Machine-learning estimates, not calculations

Compound & Symmetry & System & Method & Remark & Result \\
\hline
rutile GeO2 & P42/mnm & 1NN complex of S occupying one O site with a single N interstitial & surrogate HSE06 & - & stabilization energy of the pair in S_O(0) + N_i(+1) → S_O–N_i(+1) 0.41 eV \\
orthorhombic YF3 & - & mobile interstitial Br [-1] & ML-predicted r2SCAN & - & migration enthalpy 0.86 eV \\
anatase TiO2 & - & complex of niobium on the titanium site and interstitial carbon & ML-estimated HSE06 & shallow levels aren't counted & transition level for +2/+1 relative to the VBM 3.3 eV \\
C & - & +2 state of Ti atom at an interstitial site, diamond-cubic & ML-predicted r2SCAN & - & rate-limiting migration barrier 2.15 eV \\